Properties predicted by machine learning for real and hypothetical materials (not simulated directly).

According to ML-DFT-r2SCAN, rhombohedral B<sub>2</sub>MoNi<sub>5</sub>Rh<sub>3</sub> [R3, no. 146] has an incompressibility of 242 GPa.

According to ML-DFT-r2SCAN, DyYHoErLu2O9 [P-1] has an incompressibility of 163 GPa.